A fitted model's guesses for known or invented materials:

BRb3S3 [C2221]
functional: ML-r²SCAN+rVV10
shear modulus: 8 GPa

AsO38Th7V3Zr7 [C2/c]
functional: ML-DFT (r2SCAN)
shear modulus: 60 GPa

CaCd2Te3 [Cc]
functional: ML-r²SCAN+rVV10
shear modulus: 6 GPa

W5Sn4 [Pmm2]
functional: ML-DFT (r2SCAN)
shear modulus: 65 GPa

AlLaO6SrTi [F-43m]
functional: ML-r²SCAN+U
shear modulus: 127 GPa

Mg2ZnSn [Fm-3m]
functional: ML-DFT (r2SCAN)
shear modulus: 12 GPa

Cd4InSn3Y28 [P-1]
functional: ML-r²SCAN+rVV10
shear modulus: 29 GPa

Ba3O9PtSn2 [P-3m1]
functional: ML-DFT (r2SCAN)
shear modulus: 91 GPa